These calculated values have been blurred a little, so none is exact

We ran approximate HSE06 on F on O's site next to a vacancy of Ge in rutile GeO2 [P42/mnm] (remark: F_O–v_Ge(+2) can rearrange into a lower defect; the host may rearrange around F_O–v_Ge(+2); a lower state of F_O–v_Ge(+2) may be missing; F_O–v_Ge(+1) can rearrange into a lower defect; the host may rearrange around F_O–v_Ge(+1); F_O–v_Ge can rearrange into a lower defect) and found that its E(2+/1+) - E_VBM is 0.09 eV. When interstitial Ru (Ru_{i}) diffusion in corundum alumina [No. 167] (+2 charge state) is calculated with approximate r²SCAN (remark: At the highest saddle the closed shell isn't the lowest electronic state), the ΔEm ([0 0 1] direction) is 4.98 eV. When C on O's site next to interstitial H in monoclinic ZrO2 [P21/c] is calculated with approximate HSE06, the association energy (energy cost of separating the pair) for C_{O}^{••} + H_{i}^{•} → (C_{O}-H_{i})^{•••} is 0.49 eV. We ran approximate HSE06 on a nearest-neighbor Cu_{Ga}–As_{Ga} pair in GaAs (gallium arsenide) and found that its association energy (energy cost of separating the pair) for As_{Ga}^{••} + Cu_{Ga}′ → (As_{Ga}-Cu_{Ga})^{•} is 0.89 eV. When Al on Si's site next to Cl on C's site in 4H-SiC [P63mc] is calculated with approximate HSE06, the association energy (energy cost of separating the pair) for Al_{Si}′ + Cl_{C}^{•••} → (Al_{Si}-Cl_{C})^{••} is 2.33 eV. When a nearest-neighbor N_{O}–Ca_{Hf} pair in monoclinic hafnium oxide [No. 14] is calculated with approximate HSE06, the E(2-/3-) - E_VBM is 3 eV. When a nearest-neighbor Fe_{Ga}–Ca_{Ga} pair in GaN (gallium nitride) is calculated with approximate HSE06, the association energy (energy cost of separating the pair) for neutral pair from neutral constituents is 0.83 eV. We ran approximate HSE06 on a nearest-neighbor V_{Ge}–P_{Ge} pair in Ge (germanium) and found that its E(1-/2-) - E_VBM is 0.04 eV. We ran approximate HSE06 on Ge on La's site next to interstitial O in hexagonal La2O3 [P-3m1] (remark: the host may rearrange around Ge_La–O_i(-3); some electrons of Ge_La–O_i(-5) may be the host's own; the host may rearrange around Ge_La–O_i(-5)) and found that its E(3-/5-) - E_VBM is 4.95 eV. We ran approximate HSE06 on a nearest-neighbor C_{Si}–B_{Si} pair in Si (silicon) and found that its association energy (energy cost of separating the pair) for neutral pair from neutral constituents is -0.56 eV. We ran approximate HSE06 on a nearest-neighbor Si_{N}–Ge_{Si} pair in beta-silicon nitride [No. 176] (remark: some electrons of Ge_Si–Si_N(-3) may be the host's own; Ge_Si–Si_N can rearrange into a lower defect) and found that its E(1-/3-) - E_VBM is 5.74 eV. We ran approximate r²SCAN on interstitial Zr (Zr_{i}) diffusion in ZnSe (zinc selenide) (+2 charge state, unpaired electrons: 2) (remark: The search reached its limit of time before it had tried every likely hop, so a lower path is likelier than usual; If the spin changes on the way, to 0 unpaired electrons, the barrier in r2SCAN could be as low as 0.74 eV; If the spin changes on the way, to 0 unpaired electrons, the barrier in HSE06 could be as low as 0.90 eV) and found that its Em (3D) is 1.47 eV. When a nearest-neighbor V_{Mg}–Al_{Mg} pair in MgO (magnesium oxide) is calculated with approximate HSE06, the E(2+/1+) - E_VBM is 0.31 eV. When a nearest-neighbor Ge_{Si}–C_{O} pair in α-quartz silica is calculated with approximate HSE06 (remark: C_O–Ge_Si(+3) can rearrange into a lower defect; C_O–Ge_Si(+3) has rearranged away from the named sites; C_O–Ge_Si(+3) may not be converged; C_O–Ge_Si can rearrange into a lower defect; the host may rearrange around C_O–Ge_Si(+3)), the association energy (energy cost of separating the pair) for C_{O}^{••} + Ge_{Si}^{×} + h⁺ → (C_{O}-Ge_{Si})^{•••} is 2.05 eV. We ran approximate HSE06 on a nearest-neighbor V_{Al}–F_{O} pair in rhombohedral perovskite lanthanum aluminate (remark: the host may rearrange around F_O–v_Al(0)) and found that its association energy (energy cost of separating the pair) for neutral pair from neutral constituents is 5.34 eV. When a nearest-neighbor F_{i}–C_{O} pair in bixbyite indium oxide [No. 206] is calculated with approximate HSE06 (remark: C_O–F_i(+3) can rearrange into a lower defect; C_O–F_i(+3) may not be converged; the host may rearrange around C_O(+4); F_i can rearrange into a lower defect), the association energy (energy cost of separating the pair) for C_{O}^{••••} + F_{i}′ → (C_{O}-F_{i})^{•••} is 1.04 eV.